Estimated by a model fitted to DFT

| compound | space group | case | functional | remark | -1/-3 thermodynamic level (from VBM) [eV] |
|---|---|---|---|---|---|
| monoclinic HfO2 | P21/c | one Cu atom in an interstitial position immediately neighbouring a single O interstitial | ML-HSE06 | shallow levels aren't counted | 5.25 |